ML estimates (not calculations).

With ML-DFT-HSE06, we obtain for the potassium dodecafluoro-closo-dodecaborate(010) surface (C2/c) (from the bulk band edges) an ionization potential of 7.2 eV. With ML-r2SCAN+rVV10, we obtain for the Sn$_{2}$GeO$_{4}$(010) surface (Pbam) (from the bulk band edges) an ionization potential of 4.9 eV.